Estimated by a model fitted to DFT

rutile GeO2 in P42/mnm, Al on Ge's site next to S on O's site
functional: surrogate HSE06
remark: shallow levels aren't counted
transition level above valence band (0/-1): 1.44 eV

α-quartz SiO2 in P3221, As_Si-N_i complex
functional: surrogate HSE06
binding energy for all-neutral constituents: 3.07 eV